Machine-learning estimates, not calculations

Fm-3m VN(100) on P63/mcm Y5Si3(10-10); ML-estimated r2SCAN+rVV10; interface separation energy: 2.3 J/m^2